Estimates, from a fitted model

ML-estimated average volume per atom [Å³/atom]
AgInGe2O6 [P21/c] | 13.05
Ba3LiIrO6 | 15.33
Ga₅La₃ | 24.7
Al₄Ta₃ | 16.32
CrLi₂O₁₀S₂ [P2₁2₁2₁, No. 19] | 12.58
Ba₃.₈₈Hg₀.₁₂Ga₄GeSe₁₂ | 28.7
Ni0.6CrAsPt0.4 | 14.06
KZrAgS3 [Cmcm] | 22.9
LuSi₃ | 16.70
AsCd₃H₃O₁₁S₂ | 11.90
Ca3Co29Si4B10 | 10.64
silver monohydride | 11.25
Hg₅MnTb₃ | 22.9
Se₄Zn₃ | 22.8
Hf2MgAg2F14 | 14.42
Sr2CoSe2Cl2O6 | 17.01
As₄Cd₅Na₂ | 23.9
BaH₁₀S₃Te₅V | 19.95
FNaO₄SSn | 14.84
CoHg(OCN)4 | 16.38
InKNa₂P₂ | 25.4
Te5HF2 | 23.8
Na₂Pt | 21.4
KV2FeO7 | 14.71